Estimates from a network trained on simulations for real and hypothetical materials (not simulated directly)

With ML-r²SCAN+rVV10 with HSE06 band edges, we obtain for In<sub>4</sub>Sn<sub>3</sub>O<sub>12</sub>(001) (P-1) with a Si<sub>2</sub>N<sub>2</sub>O(110) (Cmc2<sub>1</sub>) overlayer a valence offset (film less substrate) of 1.23 eV.
Calculations on Bi<sub>2</sub>Te<sub>2</sub>S(0001) (R-3m) with a SrCuAs(0001) (P6<sub>3</sub>/mmc) overlayer with ML-r²SCAN+rVV10 with HSE06 band edges yield a valence offset (film less substrate) of 1.33 eV.
Calculations on P63/mmc SrIn2P2(0001) on Pbam PbZrO3(100), fit 3 with ML-r²SCAN+rVV10 with HSE06 band edges yield a valence offset (film less substrate) of 1.45 eV.
With ML-r²SCAN+rVV10 with HSE06 band edges, we obtain for RuSe<sub>2</sub>(100) (Pa-3) with a MgS(100) (Fm-3m) overlayer a valence offset (film less substrate) of -0.67 eV.
Calculations on BaO(100) (Fm-3m) with a SiO<sub>2</sub>(10-10) (P3<sub>2</sub>21) overlayer with ML-r²SCAN+rVV10 with HSE06 band edges yield a valence offset (film less substrate) of -2.26 eV.
Calculations on RbYS<sub>2</sub>(10-11) (R-3m) with a LuNiSb(100) (F-43m) overlayer with ML-r²SCAN+rVV10 with HSE06 band edges yield a valence offset (film less substrate) of 2.89 eV.
With ML-r²SCAN+rVV10 with HSE06 band edges, we obtain for SrCaSn(001) (Pnma) with a KCl(100) (Fm-3m) overlayer a valence offset (film less substrate) of -5.77 eV.
Calculations on F-43m AlP(110) on I4/mmm Cs2HgO2(110) with ML-r²SCAN+rVV10 with HSE06 band edges yield a valence offset (film less substrate) of 1.23 eV.
Calculations on InPO<sub>4</sub>(011) (Cmcm) with an Y<sub>2</sub>O<sub>3</sub>(110) (Ia-3) overlayer with ML-r²SCAN+rVV10 with HSE06 band edges yield a valence offset (film less substrate) of 0.55 eV.
Calculations on F-43m BeTe(110) on Fm-3m SrF2(110), fit 2 with ML-r²SCAN+rVV10 with HSE06 band edges yield a valence offset (film less substrate) of 5.77 eV.
Calculations on AlInN<sub>2</sub>(010) (Pmc2<sub>1</sub>) [wurtzite (10-10)] with a BaZnO<sub>2</sub>(10-10) (P3<sub>1</sub>21) overlayer with ML-r²SCAN+rVV10 with HSE06 band edges yield a valence offset (film less substrate) of -0.71 eV.
Calculations on CdS(110) (F-43m) with a LaAlO<sub>3</sub>(11-20) (R-3c) overlayer with ML-r²SCAN+rVV10 with HSE06 band edges yield a valence offset (film less substrate) of -1.37 eV.
Calculations on GeTe(100) (Fm-3m) with an Ag<sub>2</sub>GeS<sub>3</sub>(100) (Cmc2<sub>1</sub>) overlayer with ML-r²SCAN+rVV10 with HSE06 band edges yield a valence offset (film less substrate) of -1.49 eV.
With ML-r²SCAN+rVV10 with HSE06 band edges, we obtain for Cu<sub>2</sub>ZnSnS<sub>4</sub>(100) (I-4) with a Ga<sub>2</sub>AsP(112) (P-4m2) [zincblende (110)] overlayer a valence offset (film less substrate) of 0.24 eV.
Calculations on PbTe(100) (Fm-3m) with a GaF<sub>3</sub>(10-14) (R-3c) overlayer with ML-r²SCAN+rVV10 with HSE06 band edges yield a valence offset (film less substrate) of -6.30 eV.
Calculations on InGaP<sub>2</sub>(100) (P-4m2) [zincblende (110)] with a XeF<sub>4</sub>(10-2) (P2<sub>1</sub>/c) overlayer with ML-r²SCAN+rVV10 with HSE06 band edges yield a valence offset (film less substrate) of -2.03 eV.
With ML-r²SCAN+rVV10 with HSE06 band edges, we obtain for BP(100) (F-43m) with a MgGeAs<sub>2</sub>(001) (I-42d) overlayer a valence offset (film less substrate) of 0.13 eV.
Calculations on Imma SiB3(110) on P4mm BaTiO3(100) with ML-r²SCAN+rVV10 with HSE06 band edges yield a valence offset (film less substrate) of 2.34 eV.
With ML-r²SCAN+rVV10 with HSE06 band edges, we obtain for P63mc MgTe(11-20) on I4/mmm Ba2PbO4(110), fit 2 a valence offset (film less substrate) of 1.31 eV.
Calculations on CuInS<sub>2</sub>(110) (I-42d) with a Bi<sub>2</sub>TeO<sub>5</sub>(100) (Aem2) overlayer with ML-r²SCAN+rVV10 with HSE06 band edges yield a valence offset (film less substrate) of -1.58 eV.
With ML-r²SCAN+rVV10 with HSE06 band edges, we obtain for Cu<sub>2</sub>O(110) (Pn-3m) with a CuAlS<sub>2</sub>(110) (I-42d) overlayer, coincidence cell 2 a valence offset (film less substrate) of -0.40 eV.
With ML-r²SCAN+rVV10 with HSE06 band edges, we obtain for GeTe(11-20) (R3m) with a LaAlO<sub>3</sub>(110) (Pm-3m) overlayer, coincidence cell 2 a valence offset (film less substrate) of -3.44 eV.
Calculations on AlInP<sub>2</sub>(112) (P-4m2) [zincblende (110)] with a Bi<sub>2</sub>O<sub>2</sub>Se(103) (I4/mmm) overlayer with ML-r²SCAN+rVV10 with HSE06 band edges yield a valence offset (film less substrate) of -0.32 eV.
Calculations on Ag<sub>2</sub>ZnSnTe<sub>4</sub>(100) (I-4) with a BiOF(001) (P4/nmm) overlayer with ML-r²SCAN+rVV10 with HSE06 band edges yield a valence offset (film less substrate) of -2.51 eV.
Calculations on CuGaSe<sub>2</sub>(110) (I-42d) with a CaZn<sub>2</sub>As<sub>2</sub>(10-11) (P-3m1) overlayer with ML-r²SCAN+rVV10 with HSE06 band edges yield a valence offset (film less substrate) of 0.77 eV.
Calculations on MgAl<sub>2</sub>Se<sub>4</sub>(0001) (R-3m) with a CaMg<sub>2</sub>As<sub>2</sub>(0001) (P-3m1) overlayer, coincidence cell 2 with ML-r²SCAN+rVV10 with HSE06 band edges yield a valence offset (film less substrate) of 1.73 eV.
Calculations on F-43m AlAs(100) on Fm-3m MgO(100) with ML-r²SCAN+rVV10 with HSE06 band edges yield a valence offset (film less substrate) of 3.29 eV.
Calculations on BaO(100) (Fm-3m) with a ScAl<sub>3</sub>N<sub>4</sub>(010) (Cm) [wurtzite (11-20)] overlayer with ML-r²SCAN+rVV10 with HSE06 band edges yield a valence offset (film less substrate) of 0.92 eV.
Calculations on La<sub>2</sub>Si<sub>2</sub>O<sub>7</sub>(011) (P2<sub>1</sub>/c) with a ZrO<sub>2</sub>(100) (P4<sub>2</sub>/nmc) overlayer with ML-r²SCAN+rVV10 with HSE06 band edges yield a valence offset (film less substrate) of -0.01 eV.
With ML-r²SCAN+rVV10 with HSE06 band edges, we obtain for LaAlO<sub>3</sub>(01-12) (R-3c) with a SnS<sub>2</sub>(0001) (P-3m1) overlayer a valence offset (film less substrate) of -0.76 eV.
Calculations on CuGaSe<sub>2</sub>(101) (I-42d) with a BaSi<sub>2</sub>O<sub>5</sub>(100) (Pnma) overlayer with ML-r²SCAN+rVV10 with HSE06 band edges yield a valence offset (film less substrate) of -1.26 eV.
Calculations on BiVO<sub>4</sub>(010) (C2/c) with a ZnS(100) (F-43m) overlayer with ML-r²SCAN+rVV10 with HSE06 band edges yield a valence offset (film less substrate) of 1.47 eV.